crystal, symmetry, case, method, remark, result
a-Ga-B-Al-O (cation ratio Ga:B:Al = 66:23:11), -, -, ML-r²SCAN, a learned potential made the glass, static dielectric constant 9.2
C10H8Br2N2Zn, "C2/c, no. 15", -, ML-r2SCAN+rVV10, -, effective mass of a hole (m*h) 4.8 m_e
Y2S3, C2/m, at 300 K, ML-r²SCAN, -, phonon thermal conductivity of the isotopically pure crystal 3.6 W/m-K
Rh(111) on C(001) (diamond structure), -, -, ML-r2SCAN+rVV10 with HSE06 band edges, -, Schottky barrier to the conduction band 4.51 eV
SrC3, "P2_1/c, no. 14", -, ML-r²SCAN, -, average linear thermal expansion coefficient at 300 K 11.6 10⁻⁶/K
Cu2PSe3, Imm2, (101) surface, ML-RPBE, -, hydrogen adsorption energy calculated with the RPBE functional -0.56 eV
Sr2ZnN2(110)/CuInS2(110), -, -, ML-r2SCAN+rVV10, this method failed a lab check, work of separation W_sep 1.24 J m⁻²
Mg2Ga3B3Pd4, "R3, no. 146", -, ML-r²SCAN, -, compression modulus 134 GPa
a-Al2O3 with an AlTa overlayer, -, -, ML-r²SCAN, a learned potential made the glass; this method failed a lab check, gate electrode EWF 3.75 eV
BaSb2F12 bilayer, -, -, ML-r2SCAN+rVV10, this method failed a lab check, ideal work of separation 0.284 J m⁻²
LiRhBi, "P4/nmm, no. 129", -, ML-r²SCAN, -, E_f -0.36 eV/atom
Li2ZnGeS4, "Pc, no. 7", missing lithium atom, ML-HSE06, further charges may be stable, (0/−1) defect level above the top of the valence band 0.69 eV
solid solution of scandium in iridium at a temperature of 800 K, -, -, ML-r²SCAN, -, free energy of grain boundary segregation -0.58 eV
Ba2NiPd2, "P-3m1, no. 164", (01-12) slab, ML-r²SCAN, -, work function Φ 2.42 eV
Sn(100)/TiN(001) (rock salt type) interface, -, -, ML-r2SCAN+rVV10, this method failed a lab check, work of separation W_sep 1.06 J m⁻²
MgBeSn2As4, "I-4, no. 82", interstitial chlorine atom, "an ML model of the study of a defect (r2SCAN+rVV10, against HSE06's band edges)", further charges may be stable, ΔHf of the defect at EF = E_VBM + Eg/2 in its most favorable growth limit 3.11 eV